compound & symmetry & method & unscreened intraband plasma energy [eV] \\
\hline
Pt2TiGa & Fm-3m, no. 225 & ML-DFT-r2SCAN & 5.0 \\
W3Zn3Pt2 & Pmmm, no. 47 & ML-DFT-r2SCAN & 4.2 \\